compound, space group, method, result
orthorhombic CuLu₄NiO₇, No. 44, ML-r2SCAN+U and PBEsol+U, high-frequency dielectric constant 5.6
trigonal MnO₃₆Zn₃₅, No. 156, ML-DFT-HSE06, high-frequency dielectric constant 3.8
sinhalite (AlBMgO₄), -, ML-DFT-r2SCAN, electronic contribution to the dielectric constant from r2SCAN 2.9
trigonal O₁₅Ta₄Zn₅, No. 165, ML-DFT-r2SCAN, high-frequency dielectric constant 4.8
MgAl2GeN4, I-4, ML-DFT-HSE06, high-frequency dielectric constant 4.4
Mg2Bi2O5, R-3m, ML-DFT-r2SCAN, high-frequency dielectric constant 5.0
monoclinic Al₇MgNb₃O₂₄Ti₄, No. 8, ML-DFT-r2SCAN, high-frequency dielectric constant 5.2
triclinic AuBi₂F₁₂, No. 2, ML-DFT-HSE06, high-frequency dielectric constant 2.6
monoclinic AlNiO₈ScTi₂, No. 4, ML-DFT-r2SCAN, high-frequency dielectric constant 5.2
monoclinic H₇C₂SNO₂, No. 8, ML-DFT-r2SCAN, high-frequency dielectric constant 2.5
GeAs4S8, F-43m, ML-DFT-r2SCAN, high-frequency dielectric constant 10
triclinic AuF₅Pd, No. 2, ML-DFT-HSE06, high-frequency dielectric constant 3.6
orthorhombic Nd₂O₄Ra, No. 62, ML-DFT-r2SCAN, high-frequency dielectric constant 4.2
orthorhombic Ag₅InS₄, No. 36, ML-DFT-r2SCAN, high-frequency dielectric constant 8
triclinic O₉Se₂U, No. 2, ML-DFT-HSE06, high-frequency dielectric constant 2.9
tetragonal Be₃Ge₂O₈Zn, No. 99, ML-DFT-r2SCAN, electronic contribution to the dielectric constant from r2SCAN 3.4